Predictions of a model fitted to DFT (not calculations).

ML-r²SCAN+rVV10 with HSE06 band edges gives Pm-3m PrHg(110) on Pbca ZnSb(010) (remark: this method failed a lab check; 4f levels left out) an n-type Schottky barrier height of 0.4 eV. ML-r²SCAN+rVV10 with HSE06 band edges predicts that Co2FeAl (111) [Fm-3m] on top of ThCu2P2 (0001) [P-3m1] (remark: this method failed a lab check) has an n-type Schottky barrier height of -0.1 eV. ML-r²SCAN+rVV10 with HSE06 band edges gives LaMg2 (100) [Fd-3m] on top of RbCl (100) [Fm-3m] (remark: this method failed a lab check) an n-type Schottky barrier height of 1.0 eV. ML-r²SCAN+rVV10 with HSE06 band edges predicts that Au (111) [Fm-3m] on top of DyNiSb (100) [F-43m] (remark: this method failed a lab check; 4f levels left out) has an n-type Schottky barrier height of 0.2 eV. ML-r²SCAN+rVV10 with HSE06 band edges gives Cmcm TiSi2(021) on R-3m Sr2NI(10-14) (remark: this method failed a lab check) an n-type Schottky barrier height of 1.3 eV. ML-r²SCAN+rVV10 with HSE06 band edges predicts that LaNi2 (100) [Fd-3m] on top of Zn2V2O7 (021) [C2/m] (remark: this method failed a lab check) has an n-type Schottky barrier height of 0.3 eV. ML-r²SCAN+rVV10 with HSE06 band edges predicts that Cu (100) [Fm-3m] on top of ScF3 (100) [Pm-3m] (remark: this method failed a lab check) has an n-type Schottky barrier height of 1.6 eV. ML-r²SCAN+rVV10 with HSE06 band edges gives Hf (0001) [P63/mmc] on top of SiSe2 (100) [Ibam] (remark: this method failed a lab check) an n-type Schottky barrier height of 1.3 eV. ML-r²SCAN+rVV10 with HSE06 band edges predicts that NiB (010) [Cmcm] on top of CaB2O4 (001) [Pbcn] (remark: this method failed a lab check) has an n-type Schottky barrier height of 3.7 eV. ML-r²SCAN+rVV10 with HSE06 band edges predicts that Ir (110) [Fm-3m] on top of LaAlO3 (11-20) [R-3c] (remark: this method failed a lab check) has an n-type Schottky barrier height of 2.3 eV. ML-r²SCAN+rVV10 with HSE06 band edges gives ScSb (100) [Fm-3m] on top of RbSmO2 (0001) [R-3m] (remark: this method failed a lab check; 4f levels left out) an n-type Schottky barrier height of 4.2 eV. ML-r²SCAN+rVV10 with HSE06 band edges predicts that Pm-3m LaCd(100) on R-3m B(10-11) (remark: this method failed a lab check) has an n-type Schottky barrier height of 1.3 eV.